compound; symmetry; system; functional; remark; result
La2HfO4; R3m; Mg on La's site; an ML model of the study of a defect (r2SCAN, against HSE06's band edges); further charges may be stable; defect's formation energy in mid-gap, under the growth that favours it 0.76 eV
BaH2P2O7; C2/c; F on O's site, in the growth that favours it most; ML-r2SCAN with HSE06 band edges; further charges may be stable; formation energy with Fermi level in mid gap 1.24 eV
ordered Ga1.5Al0.5O3; No. 148; substitutional fluorine on the oxygen site (FO), at the chemical potential limit most favorable to the defect; ML-r2SCAN with HSE06 band edges; further charges may be stable; formation energy with Fermi level in mid gap -0.37 eV
SrI2 (strontium iodide); No. 176; hydrogen interstitial (H(i)); an ML model of the study of a defect (r2SCAN+rVV10, against HSE06's band edges); further charges may be stable; defect's formation energy in mid-gap, under the growth that favours it 2.33 eV
RbCdCl3 (rubidium cadmium chloride); No. 62; rubidium-on-cadmium antisite (RbCd), at the chemical potential limit most favorable to the defect; ML-r2SCAN+rVV10 with HSE06 band edges; further charges may be stable; formation energy with Fermi level in mid gap 1.12 eV
DyNaTe2; No. 166; hydrogen interstitial (H(i)); an ML model of the study of a defect (r2SCAN+rVV10, against HSE06's band edges); further charges may be stable; defect's formation energy in mid-gap, under the growth that favours it 1.89 eV
BaP8; No. 2; hydrogen interstitial (H(i)), at the chemical potential limit most favorable to the defect; ML-r2SCAN with HSE06 band edges; further charges may be stable; formation energy with Fermi level in mid gap 1.13 eV
InSbS3; Pnma; P on S's site, in the growth that favours it most; ML-r2SCAN+rVV10 with HSE06 band edges; further charges may be stable; formation energy with Fermi level in mid gap 1.05 eV